Surrogate-model predictions for real and hypothetical materials (not first-principles results):

With ML-r2SCAN+rVV10, we obtain for U₂OSe₂ in C2/m a shear modulus of 38.8 GPa. With ML-r²SCAN, we obtain for ScTiPd₂ in Pbam a shear modulus of 35.8 GPa. With ML-r²SCAN, we obtain for SrPt₃O₇ in P6₃ a shear modulus of 36.7 GPa. Calculations on SmVO₃ in Pnma with ML-r²SCAN yield a shear modulus of 89 GPa. Calculations on TiV₂HgC₂ in Pm with ML-r²SCAN yield a shear modulus of 92 GPa. Calculations on Ac₃GeTe₂ in I4/mmm with ML-r2SCAN+rVV10 yield a shear modulus of 29.4 GPa. Calculations on BiSb in R3m with ML-r2SCAN+rVV10 yield a shear modulus of 23.3 GPa. Calculations on Ag6AuGe in Amm2 with ML-r²SCAN yield a shear modulus of 23.4 GPa. Calculations on H₄Si₃O₄ in P2₁/c with ML-r2SCAN+D4 yield a shear modulus of 8.7 GPa. With ML-r²SCAN, we obtain for Ca8RhBi2 in C2/m a shear modulus of 15.7 GPa. With ML-r2SCAN+rVV10, we obtain for Mg3Hg3Te2Se2S2 in C2/c a shear modulus of 13.4 GPa. With ML-r²SCAN, we obtain for Nb₁₅SiB₁₆ in Cmm2 a shear modulus of 209 GPa. With ML-r²SCAN, we obtain for Sr₃CaBi₈Cl₈F₂₄ in P31m a shear modulus of 24.4 GPa. With ML-r2SCAN+rVV10, we obtain for C₄H₁₂CuN₈ in P1̄ a shear modulus of 7.3 GPa. With ML-r²SCAN, we obtain for LaHo₇In₅Si₁₄Ir₁₆ in R3̄m a shear modulus of 83 GPa. Calculations on Sr₂Ca₄Mo₉As₉ in P6̄m2 with ML-r²SCAN yield a shear modulus of 44.8 GPa. Calculations on AgMnI₃ in R3̄ with ML-r2SCAN+U yield a shear modulus of 8.3 GPa. Calculations on In₈BiZn₇ in F4̄3m with ML-r²SCAN yield a shear modulus of 12.3 GPa. With ML-r²SCAN, we obtain for Nb₃Fe₂Al₃ in Immm a shear modulus of 68 GPa. With ML-r²SCAN, we obtain for CuNiTe₄ in F222 a shear modulus of 20.1 GPa. Calculations on K₂TiSi₃O₉ in P6₃/m with ML-r²SCAN yield a shear modulus of 52 GPa. Calculations on Ti₄Ni₇Ir₄Pt in P4/mmm with ML-r²SCAN yield a shear modulus of 124 GPa. With ML-r²SCAN, we obtain for Mg₄Zn in I4/m a shear modulus of 19.6 GPa. Calculations on C₃H₄CdIN₃S in P2₁/c with ML-r²SCAN yield a shear modulus of 4.91 GPa. Calculations on KGe₄Bi₃ in P4/mmm with ML-r²SCAN yield a shear modulus of 14.8 GPa. With ML-r²SCAN, we obtain for Si₂BPd₁₅ in R3̄m a shear modulus of 43.5 GPa. Calculations on Zr3Ti2Mn4Ni6O20 in R-3 with ML-r2SCAN+U yield a shear modulus of 69 GPa. Calculations on Pd₆SnTeS in I4mm with ML-r²SCAN yield a shear modulus of 32.7 GPa. Calculations on PdB₃ in P3̄ with ML-r²SCAN yield a shear modulus of 100 GPa. Calculations on Bi₂SeS₂ in Immm with ML-r²SCAN yield a shear modulus of 15.5 GPa. With ML-r²SCAN, we obtain for Hf₁₀AlZnPt₈ in Pmmm a shear modulus of 56 GPa. With ML-r²SCAN, we obtain for Zr2AlIn2Pb4S12 in Amm2 a shear modulus of 21.0 GPa.